ML-DFT (r2SCAN) predicts that NaF<sub>2</sub>Se<sub>3</sub> (space group P6<sub>3</sub>mc, hexagonal) has an effective mass of holes of 1.92 m_0.